Ba2HfS4 (001) covered by manganese antimonide (10-10) | ML-r2SCAN+rVV10 with HSE06 band edges (remark: this method failed a lab check) | electron barrier -0.28 eV
C16H15NO2S (No. 2), v_{S} | ML-r2SCAN+rVV10 with HSE06 band edges (remark: further charges may be stable) | transition level above valence band (+1/0) 0.19 eV
SrReI6(0001) surface (No. 151) | ML-r2SCAN+rVV10 | ionization energy 6.32 eV
Na3GeTe3 (No. 15), Te_{Ge}, in the growth that favours it most | ML-r2SCAN+rVV10 with HSE06 band edges (remark: further charges may be stable) | formation energy with Fermi level in mid gap 1.48 eV
Ca9Ga13Ni3Rh4 (No. 123) | ML-r²SCAN | estimated band gap 0.00 eV
Ba2SnS4 (No. 11) | ML-r2SCAN and r2SCAN+rVV10 | static dielectric constant 13.5
Ac3AlSe6(1 1 0) surface (No. 36), from the bulk band edges | ML-HSE06 | ionization energy 5.78 eV
Ir(Sr) alloy at 450 K | ML-r²SCAN | free energy of segregation to grain boundaries -2.29 eV
rock-salt niobium nitride (100)/PtAl (100) interface | ML-r2SCAN+rVV10 (remark: this method failed a lab check) | work of separation 2.00 J/m²
Na2ZrTe3 (No. 12), temperature: 300 | ML-r2SCAN+rVV10 | mean lattice thermal conductivity with one isotope of each element at 300 K by the Boltzmann equation in r2SCAN 1.17 W/(m K)
amorphous Fe69Si27La4 | ML-r²SCAN (remark: a learned potential made the glass; the modulus is about 15% above a fully relaxed glass's) | Young's modulus 142 GPa
CaCd2Se3(1 1 2) surface (No. 44) | an ML model of the study of adsorption in HSE06 (starting from r2SCAN+rVV10's structures) | adsorption energy of O by HSE06 1.95 eV
interface of YGaxSc1−xO3 (x = 0.25) with BaxCa1−xSnO3 (x = 0.5) on a (001) GdScO3 substrate | an ML model of a dielectric-dependent hybrid + spin-orbit coupling (remark: this method failed a lab check) | hole barrier from the first layer into the second 0.84 eV
TiNi2Cu (No. 59) | ML-r²SCAN | plasma frequency 4.16 eV
interface of germanium with Si1−xGex (x = 0.40625) on a (001) Si0.53125Ge0.46875 substrate | ML-HSE06 + spin-orbit coupling (remark: this method failed a lab check) | electron barrier from the first layer into the second -0.31 eV
zinc sulfide (001) with a ZrVSi overlayer | ML-r²SCAN | interface energy -0.28 J/m²
interface of CdSe1−xTex (x = 0.8125) with Cd0.875Mg0.125Se0.1875Te0.8125 on a (001) InSb substrate | ML-HSE06 + spin-orbit coupling (remark: this method failed a lab check) | electron barrier from the first layer into the second 0.12 eV
InGaAsP (No. 25), temperature: 300 | ML-r2SCAN+rVV10 | mean lattice thermal conductivity with one isotope of each element at 300 K by the Boltzmann equation in r2SCAN 27.0 W/(m K)
amorphous Si–Y–Al–O–N (16.1 at.% Si, 16.1 at.% Y, 7.1 at.% Al, 47.9 at.% O and 12.7 at.% N) | ML-HSE06 (remark: a learned potential made the glass) | estimated gap with tail states 4.54 eV
Sr2Al3Si3O12F (No. 176) | ML-r²SCAN | static dielectric constant 8.0
InSbO4 (No. 74), at 300 K | ML-r²SCAN | isotopically pure lattice thermal conductivity 16.4 W/(m K)
amorphous SiAsSe (atomic ratio Si:As:Se = 71:10:19) | ML-r2SCAN+D3 (remark: a learned potential made the glass) | formation energy -0.25 eV/atom
monolayer h-BN on NbN(100) | ML-r2SCAN+rVV10 | unrelaxed work of separation 0.54 J/m²
interface of InxAl1−xP (x = 0.625) with Si1−xPdx (x = 0.3125) on a (001) InP substrate | ML-HSE06 + spin-orbit coupling (remark: this method failed a lab check) | hole barrier from the first layer into the second -0.43 eV
RbCuTeS3 (No. 61) | ML-r²SCAN | electronic permittivity by r2SCAN 6.31
zinc metatitanate (10-14) covered by niobium arsenide (001) | ML-r2SCAN+rVV10 with HSE06 band edges (remark: this method failed a lab check) | electron barrier 0.85 eV
amorphous Ni38Fe46W16 | ML-r²SCAN (remark: a learned potential made the glass) | density 10.67 g/cm³
Ca4InGe4(0 1 0) surface (No. 15) | ML-r²SCAN | work function 3.47 eV
LaZnPO (No. 129), Ni_{Zn} | ML-r2SCAN with HSE06 band edges (remark: further charges may be stable) | transition level above valence band (0/-1) 0.68 eV
Os3Mg on hafnium oxide | ML-r²SCAN (remark: a learned potential made the glass) | unrelaxed work of separation 2.73 J/m²
InGaP2 (001) with a Pt2Ga3 overlayer | ML-r²SCAN | interface energy 0.80 J/m²
amorphous Si57N35O8 at 2.441 g/cm³ | ML-r2SCAN+rVV10 (remark: a learned potential made the glass) | formation energy -0.86 eV/atom